Values estimated by a neural network for real and hypothetical materials (not first-principles results).

the manganese sodium antimonide MnNa3Sb3 (C2/c) was studied in ML-r2SCAN+rVV10, where its largest atomic moment equals 4.1 μB.
the barium zirconium iridium oxide BaZrIr2O6 (P6_3/m) was studied in ML-hybrid DFT (HSE06), where its net magnetic moment equals 0.000 μB/atom.